At the ML-r²SCAN+rVV10 with HSE06 band edges level, BaSnO3(100) [Pm-3m] on NdPdBi(100) [F-43m] (remark: 4f levels left out) shows a valence band offset ΔEv (positive if lower in NdPdBi) of -3.40 eV. According to ML-r²SCAN+rVV10 with HSE06 band edges, BN(110) [F-43m] on SrZrN2(10-14) [R-3m] has a valence band offset ΔEv (positive if lower in SrZrN2) of -1.83 eV. At the ML-r²SCAN+rVV10 with HSE06 band edges level, Si3N4(0001) [P63/m] on RbAu(110) [Pm-3m] shows a valence band offset ΔEv (positive if lower in RbAu) of -1.15 eV. At the ML-r²SCAN+rVV10 with HSE06 band edges level, CuScO2(10-10) [P63/mmc] on SiO2(001) [I-42d] shows a valence band offset ΔEv (positive if lower in SiO2) of 3.15 eV. According to ML-r²SCAN+rVV10 with HSE06 band edges, ZnTe(111)A [F-43m] on InP(111)A [F-43m], fit 3 has a valence band offset ΔEv (positive if lower in InP) of 0.29 eV. According to ML-r²SCAN+rVV10 with HSE06 band edges, F-43m ZnS(110) on P2/c ScNbO4(010) has a valence band offset ΔEv (positive if lower in ScNbO4) of 2.14 eV. At the ML-r²SCAN+rVV10 with HSE06 band edges level, Zr3N4(100) [Pnma] on CuAlTe2(110) [I-42d] shows a valence band offset ΔEv (positive if lower in CuAlTe2) of -1.21 eV. At the ML-r²SCAN+rVV10 with HSE06 band edges level, Cu3NbS4(100) [P-43m] on BaMoO4(001) [I41/a] shows a valence band offset ΔEv (positive if lower in BaMoO4) of 2.69 eV. At the ML-r²SCAN+rVV10 with HSE06 band edges level, K2Te(110) [Fm-3m] on Mg2Sn(111) [Fm-3m] shows a valence band offset ΔEv (positive if lower in Mg2Sn) of -2.42 eV. According to ML-r²SCAN+rVV10 with HSE06 band edges, SiO2(001) [P41212] on InAs(110) [F-43m] has a valence band offset ΔEv (positive if lower in InAs) of -3.62 eV. According to ML-r²SCAN+rVV10 with HSE06 band edges, LiCl(100) [Fm-3m] on ZnSe(110) [F-43m] has a valence band offset ΔEv (positive if lower in ZnSe) of -2.29 eV. At the ML-r²SCAN+rVV10 with HSE06 band edges level, CaO(100) [Fm-3m] on La2SiO5(10-1) [P21/c] shows a valence band offset ΔEv (positive if lower in La2SiO5) of 0.87 eV.